Estimates, from a fitted model

For each compound: ML-estimated lattice constant a [Å]; ML-estimated Debye temperature [K]; ML-estimated volume per atom [Å³]; ML-estimated heat of formation [eV/atom]; ML-estimated bulk modulus [gigapascals]
Fm-3m Cs2HfI2Cl4: 10.04 128 36 -2.03 13.5
R3m CrAg0.95Au0.05Se2: 3.803 173 21 -0.52 59
P-4m2 La2CuSn4Pd3: 4.546 228 22 -0.76 91
P-62m NdCdIr: 7.81 191 22 -0.55 98
P6_3/mcm Eu5SiAs3: 9.11 221 28 -1.23 47.6
P213 (NH4)2Mg2(SO4)3: 8.19 474 9.5 -1.45 39.6
F-43m NbCo0.25Fe0.75Sn: 6.43 333 17.6 -0.19 148
P4/mbm Sc2MnB2Ir5: 9.64 344 13.4 -0.76 255
I-42m ZnAg2GeTe4: 6.174 177 30 -0.20 44.2
P6/mmm NdMn5NiGe6: 5.208 421 15.1 -0.37 123
Fd-3m ZnY2O4: 8.51 481 13.9 -3.32 142
I4/mmm Y2Ge9Ru5: 8.61 359 16.7 -0.52 149
I4/mmm NaNi0.34Fe1.36As2: 4.086 237 17.8 -0.34 50
P6_3/m Zn3BO3F3: 7.77 415 10.8 -2.43 110
P-3m1 BaMnNa2O8V2: 5.605 392 13.6 -2.57 72
Fm-3m Ir0.1Pt0.9: 6.91 237 14.9 0.05 279
R32 YAl3Bi4Te12: 7.26 165 32 -0.49 32.2
Th3P4-type Gd3S4: 8.46 274 21 -2.35 90
Pm-3m CeSiRh3: 4.432 280 16.2 -0.95 152
P6_3cm Ba3YNd3O9: 7.57 351 17.7 -3.47 106
Ia-3d Al2Ni3Sn3O12: 10.19 554 10.6 -2.11 186
P-62c Ba3Cr2MoS9: 9.82 252 23 -1.47 40.5
I4/mmm Tm2CoAl4Ge2: 4.105 354 18.0 -0.67 96
P6_3/mmc Zr3GaC2: 3.306 530 15.5 -0.95 156